A fitted model's guesses for possibly hypothetical materials (not simulated directly).

Calculations on ML HfSe$_2$ on an Au(111) electrode with ML-r²SCAN+rVV10 with HSE06 band edges (remark: this method failed a lab check) yield an electron barrier of 0.25 eV.
With ML-r²SCAN+rVV10 with HSE06 band edges, we obtain for ML InSe on a PdTe$_2$ electrode (remark: this method failed a lab check) an electron barrier of 0.66 eV.
With ML-r²SCAN+rVV10 with HSE06 band edges, we obtain for ML SnSe$_2$ on a Ru(0001) electrode (remark: this method failed a lab check) an electron barrier of 0.31 eV.
With ML-r²SCAN+rVV10 with HSE06 band edges, we obtain for ML GeS on a Pt(100) electrode (remark: this method failed a lab check) an electron barrier of 0.97 eV.
Calculations on ML arsenene on an Ir(111) electrode with ML-r²SCAN+rVV10 with HSE06 band edges (remark: this method failed a lab check) yield an electron barrier of 0.90 eV.
With ML-r²SCAN+rVV10 with HSE06 band edges, we obtain for ML WS$_2$ on a Nb$_2$CS$_2$ electrode (remark: this method failed a lab check) an electron barrier of 1.76 eV.
Calculations on ML α-In$_2$Se$_3$ (octahedral In down) on a Mo(110) electrode with ML-r²SCAN+rVV10 with HSE06 band edges (remark: this method failed a lab check) yield an electron barrier of 0.19 eV.
Calculations on ML SnO on a W(110) electrode with ML-r²SCAN+rVV10 with HSE06 band edges (remark: this method failed a lab check) yield an electron barrier of 1.75 eV.
With ML-r²SCAN+rVV10 with HSE06 band edges, we obtain for ML WS$_2$ on an Ag(110) electrode (remark: this method failed a lab check) an electron barrier of 0.39 eV.
Calculations on ML GeSe on a ZrC(100) electrode with ML-r²SCAN+rVV10 with HSE06 band edges (remark: this method failed a lab check) yield an electron barrier of 1.08 eV.
With ML-r²SCAN+rVV10 with HSE06 band edges, we obtain for monolayer ZrSe2 on Ir(100) (remark: this method failed a lab check) an electron barrier of 0.50 eV.
Calculations on ML ZrS$_2$ on a CoSi$_2$(111) electrode with ML-r²SCAN+rVV10 with HSE06 band edges (remark: this method failed a lab check) yield an electron barrier of 0.40 eV.